Compound  Symmetry  System  Method  Remark  Result
Na2Te2  P63/mmc  at a temperature of 300 K  ML-r2SCAN+rVV10  -  κ_lat without phonon-isotope scattering 0.8 W m-1 K-1
C2/c Cu6Sn5(110)/P63/mmc InGaO3(0001) stack  -  -  ML-r2SCAN+rVV10  this method failed a lab check  work per unit area to separate the interface into two free surfaces 1.1 J m⁻²
SrSn/amorphous SiO2 gate stack  -  -  ML-DFT (r2SCAN)  a learned potential made the glass  work per unit area to separate the interface without relaxation 1.6 J m⁻²
Zr2SiAl3(11-20) surface  R-3m  -  ML-DFT (r2SCAN)  -  WF 4.2 eV
MgZn2Se3(100) surface  Cmc21  -  ML-r2SCAN+rVV10  -  ionization energy 6.4 eV
glassy Si0.66Al0.24Sr0.1O1.14N0.42  -  -  ML-hybrid DFT (HSE06)  a learned potential made the glass  estimated gap with tail states 4.6 eV
TiSnS3  Pnma  -  ML-hybrid DFT (HSE06)  -  ε_∞ 11
Mo4MnSi3  I4/mcm  -  ML-DFT (r2SCAN)  -  modulus of elasticity in shear 126 GPa
ZrMo3N  P4/mmm  -  ML-DFT (r2SCAN)  -  free-carrier plasma frequency 4.9 eV
ordered Sn0.5Ge0.5O2  Cmmm  Sb at the Sn position, in the growth regime where the defect forms most readily  ML-r2SCAN with HSE06 band edges  further charges may be stable  energy of defect formation with the Fermi level at the gap centre -1.4 eV
glassy La0.42Al0.38Si0.2O1.2N0.26  -  -  ML-DFT (r2SCAN)  a learned potential made the glass  static k value 16
Ca2Zn2GaCuAu4(101) surface  Pnma  -  ML-DFT (r2SCAN)  -  WF 3.6 eV
KRbPtF6  P-31c  -  ML-DFT (r2SCAN)  -  m_h 25 m0
Zr4MnVCuAu  P4/mmm  -  ML-DFT (r2SCAN)  -  formation energy from the elements -0.2 eV per atom
bilayer BaSb2F12  -  -  ML-r2SCAN+rVV10  this method failed a lab check  energy per unit area required to separate the layers 0.28 J m⁻²
C13H14O2  P21  -  ML-r2SCAN+rVV10  -  estimated bandgap energy 3.5 eV
glassy La0.56Si0.32Al0.12O1.05N0.41  -  -  ML-DFT (r2SCAN)  a learned potential made the glass  formation energy E_f -2.8 eV per atom
Ba2Au3P  P-3  (0001) surface  ML-DFT (r2SCAN)  -  E_surf 0.6 J m⁻²
Y2Se2S(010) surface  C2/m  -  ML-DFT (r2SCAN)  -  E_surf 0.6 J m⁻²
Cu3Au(111) bonded to pseudobrookite-type Ta3N5(110)  -  -  ML-r2SCAN+rVV10 with HSE06 band edges  -  Φ_Bn 0.4 eV
FeHoF6  P-1  -  ML-r2SCAN+U and HSE06  -  static relative permittivity 8
1L Bi2Te3 on a Pb(111) electrode  -  -  ML-r2SCAN+rVV10  -  energy per unit area to separate the interface into unrelaxed slabs 0.4 J m⁻²
BAs  P63mc  interstitial H  an ML model of the study of a defect (r2SCAN+rVV10, against HSE06's band edges)  further charges may be stable  defect formation energy for a midgap Fermi level, minimized over the allowed atomic chemical potentials 2.7 eV
In2Pt  R-3m  (0001) surface  ML-RPBE  -  H adsorption energy (RPBE) 0.2 eV
Fm-3m PbS(110)/P21/c Sr2O3(10-1) stack  -  -  ML-r2SCAN+rVV10  this method failed a lab check  work per unit area to separate the interface into two free surfaces 0.7 J m⁻²
Im-3m Mo(111) on P63/mmc InSe(0001)  -  -  ML-r2SCAN+rVV10 with HSE06 band edges  this method failed a lab check  Φ_Bn 0.6 eV
Y5Lu6NbO12(001) surface  P4/mmm  -  ML-DFT-PBEsol  -  E_surf 1.1 J m⁻²
NiMoO4  Cmcm  -  ML-hybrid DFT (HSE06)  -  ε_∞ 3.8
Sc2Co2NiB6  Cmmm  -  ML-DFT (r2SCAN)  -  bulk resistivity at room temperature 21 μΩ cm
Li3CaReN3  R-3  -  ML-hybrid DFT (HSE06)  -  estimated bandgap energy 1.7 eV
YNi2Ge2  I4/mmm  -  ML-DFT (r2SCAN)  -  bulk resistivity at room temperature 21 μΩ cm
Hf2Pd9In  P4/mmm  -  ML-DFT (r2SCAN)  -  free-carrier plasma frequency 3.2 eV